Learned estimates of DFT results (not simulated directly):

ML-DFT-r2SCAN run on HfTi2AuC in P4/mmm, no. 123, (113) facet finished: work function = 3.63 eV
ML-r2SCAN+rVV10 with HSE06 band edges run on Ni(111)/monolayer SnS contact (remark: this method failed a lab check) finished: electron barrier = 0.77 eV
ML-DFT-HSE06 run on NaAlB2O5 in P-1, neutral O vacancy, O-rich finished: formation energy = 5.91 eV
ML-DFT-HSE06 run on KBaHf6N9 in P312, no. 149, N self-interstitial (N_i) (remark: further charges may be stable) finished: transition level above valence band (0/-1) = 1.22 eV